ML-DD-r²SCANH with spin-orbit coupling gives Sc₆SeO₁₂ (space group R-3) a DD-r²SCANH direct–fundamental gap difference Eg,dir − Eg of 0.062 eV.